Output of a DFT surrogate for known or invented materials.

| Crystal | Symmetry | Theory | Remark | Result |
|---|---|---|---|---|
| Si₀.₀₉₃₇₅Ge₀.₉₀₆₂₅/Si₀.₉₆₈₇₅Ge₀.₀₃₁₂₅ interface, strained to Ge (001) | - | ML-HSE06+SOC | - | predicted energy gap of Si₀.₉₆₈₇₅Ge₀.₀₃₁₂₅ 0.472 eV |
| Sr₃NiO₄ | #12 | ML-r²SCAN+U | - | highest magnetic moment on any atom 1.63 μ_B |
| Fe (110) on top of orthorhombic perovskite-structured LaScO₃ (001) | - | ML-r²SCAN+rVV10 | this method failed a lab check | work of adhesion (capped at twice the metal surface energy) 1.83 J/m^2 |
| CaMg4B8Os3 | P6mm | ML-DFT (r2SCAN) | - | DOS at the Fermi level 0.266 per eV per atom |
| MnAl₂ | #25 | ML-DFT (r2SCAN) | - | interband ε2 at 2 eV 24.0 |
| V₄FeSc | #123 | ML-DFT (r2SCAN) | - | hyperbolic window width 0.000 eV |
| Y3Ti2CoAgIr9 | I4mm | ML-DFT (r2SCAN) | - | bulk modulus (K) 200 GPa |
| Sc₈OP₃Te₃ | #166 | ML-DFT (r2SCAN) | - | reflectivity at 550 nm 31.6 % |